Estimates, from a fitted model

Columns: ML-estimated energy gap [electron volts]; ML-estimated melting point [K]; ML-estimated H_V [gigapascals]
SbP, 0.82 920 2.39
BaSnS1.2Se0.8, 1.99 1200 1.66
Sm0.96Tb0.04HSe, 1.92 1700 3.79
Cs2LiLaAl2S6, 4.01 1400 2.14
calcium tantalum niobium oxide CaTa3.34Nb0.66O11 (No. 182), 4.16 1900 8.9
Sr7H12Cl2, 4.11 1300 2.02
Li2Ho2BiS5, 1.60 1500 2.33
ScV2CoO8, 1.93 1600 7.7